Estimates, from a fitted model

For each compound: ML-estimated room-temperature thermal conductivity [W/(m K)]; ML-estimated Debye temperature [kelvins]; ML-estimated mean atomic volume [Å³]; ML-estimated enthalpy of formation [eV/atom]
orthorhombic YAs<sub>2</sub>O (Pnma) 4.29, 300, 18.79, -1.82
Ca<sub>4</sub>EuB<sub>3</sub>Se<sub>10</sub> 1.18, 210, 24.4, -1.34
Cd<sub>4</sub>SnS<sub>6</sub> 1.47, 220, 23.0, -0.68
La<sub>2</sub>P<sub>3</sub>Pd 6.2, 310, 22.0, -1.34
BeSiP<sub>2</sub> 65, 660, 16.54, -0.50
V<sub>0.9</sub>Mg<sub>0.1</sub>N<sub>0.969</sub> 13.2, 750, 9.10, -1.16
Mg<sub>2</sub>(BO<sub>3</sub>)(OH) 7.1, 660, 8.83, -2.67
NaSbICl<sub>5</sub> 0.73, 140, 30.9, -1.04
Cu0.98Pd0.02BiOF2 0.87, 250, 14.04, -1.66
Na<sub>2</sub>Cd<sub>3</sub>As<sub>4</sub>Si 1.37, 230, 23.6, -0.36
SmFeW2O8 2.19, 360, 12.64, -2.49
BaH<sub>4</sub>SO<sub>6</sub> 1.08, 290, 11.44, -1.75
LuYNa<sub>3</sub>YbF<sub>12</sub> 2.48, 370, 12.89, -3.93
Rb<sub>6</sub>TeAs<sub>5</sub> 0.64, 150, 37.0, -0.65
Sc<sub>1.55</sub>Yb<sub>0.45</sub>Ge<sub>2</sub>O<sub>7</sub> 4.47, 520, 12.36, -2.89
GaSbSe<sub>0.3</sub> 2.89, 250, 27.4, -0.30
K<sub>2</sub>Yb<sub>3</sub>CeMo<sub>4</sub>O<sub>19</sub> 2.55, 360, 14.63, -2.82
P4/nmm AgIn2Sm 21.8, 230, 23.4, -0.47
Yb<sub>3</sub>Gd<sub>5</sub>S<sub>12</sub> 1.42, 270, 22.3, -2.28
HoCuSn 8.7, 310, 21.2, -0.61
NaHg<sub>2</sub>ClO<sub>2</sub> 1.23, 170, 18.41, -0.96
Ba<sub>2</sub>MgIrO<sub>6</sub> 3.93, 400, 13.41, -2.32
CuTeS<sub>2</sub> 2.05, 240, 21.8, -0.12
LiZn<sub>0.08</sub>Mg<sub>0.92</sub>Bi 3.72, 250, 25.3, -0.50